Crystal & Space group & System & Method & Result \\
\hline
Ba2Si5N8 & Pmn2_1, No. 31 & - & ML-r²SCAN & r2SCAN band gap before spin-orbit correction 3.21 eV \\
CsCaBiH2Se2Br4 & P-1 & - & ML-r²SCAN+rVV10 and PBEsol+U & strongest IR peak position 738 1/cm \\
RhGe2 & I4_1/amd, No. 141 & - & ML-r²SCAN & longitudinal sound velocity v_L 5.04 km s⁻¹ \\
La4HfThS4N4 & P-1, No. 2 & - & ML-r²SCAN + SOC & conduction-band spin-splitting coefficient α 0.0000 eV Å \\
CaCoGe & Pnma, No. 62 & - & ML-r²SCAN & magnetic energy difference ΔE = E_other − E_FM (lowest-energy other order) -67 meV per magnetic atom \\
NaTi2Tl3Sb4Se12 & C2/m & - & ML-r²SCAN shifted to the HSE06 gap & predicted absorption edge offset above E_g 0.146 eV \\
Y5Cu2O12 & Pmn2_1, No. 31 & at T = 300 K & ML-r²SCAN+U & κ_ph 4.4 W m⁻¹ K⁻¹ \\
ZnCdGa4Pt4Se4 & Pm & - & ML-r²SCAN & Im ε_inter at ħω = 2 eV 14.5 \\
AlN (0001)B [P6_3mc] covered by 6H SiC (10-10), coincidence cell 2 & - & - & ML-r²SCAN+rVV10 & interface dipole potential 1.22 eV \\
CoMg & Fm-3m, No. 225 & - & ML-r²SCAN & optical absorption per unit volume of a small spherical particle in water between 700 and 1350 nm 5.19 μm²/μm³ \\
CaY2Nb2N6 & I4/mmm, No. 139 & - & ML-r²SCAN & reflectivity below the band gap 0.255 \\
MgCu4P3 & P4/mmm & - & ML-r²SCAN & Im ε_inter at ħω = 0.75 eV 13.3 \\
Sc3PbGe & Amm2, No. 38 & - & ML-r²SCAN & ρ × λ (best axis) 24.2 ×10⁻¹⁶ Ω m² \\
La4TaNi2Ge2N2 & P4/mmm, No. 123 & - & ML-r²SCAN & universal anisotropy factor A_U 0.43 \\
AgIrTe4 & Cmcm, No. 63 & - & ML-r²SCAN+rVV10 & cohesive energy per atom 3.60 eV/atom \\
La2NiTiO6 & C2/m & - & ML-r²SCAN & predicted ∂E_g/∂(ln V) 1.26 eV \\